Estimates, from a fitted model

# ML-estimated band gap energy [electronvolts]
TaNd$_2$RbO$_6$ 4.55
HfS$_{1.66}$Se$_{0.34}$ (P$\bar{3}$m1) 1.72
EuYb$_2$F$_9$ 4.99
AlNa$_3$B$_4$O$_9$ 4.43
SnAg$_2$MgSe$_4$ 1.53
Al$_{0.2}$Ga$_{3.8}$Bi$_2$O$_9$ 2.87
Y$_{0.99}$Eu$_{0.01}$AsO$_4$ 5.87
CuN$_2$C$_2$Se$_2$ 1.40
cubic Cs2AgEr0.07Sb0.93Br6 (Fm-3m, cubic) 2.20
Li2Ir0.75Ru0.25O3 0.36
Pd$_{0.1}$Pt$_{0.9}$O$_2$ 1.23
NdAgGeS4 2.61
Ba2Pd3S2 1.79
Al$_2$Y$_3$P$_3$O$_{15}$ 7.52
InCdSbSe 0.63
Se$_{0.15}$Te$_{0.85}$I$_4$ 1.28
CuTaCsS$_3$ 1.39
Ni(SbS3)2 1.04
Mg$_{0.32}$Mn$_{0.68}$SiN$_2$ 3.72
Na$_2$BaP$_2$O$_7$ 6.73
SnS$_{0.6}$Se$_{1.4}$ 1.39
Cs2Cd3S4 3.18
FeHfRb$_2$CsCl$_{10}$ 2.68
Be$_{0.85}$Ba$_{0.15}$O 6.50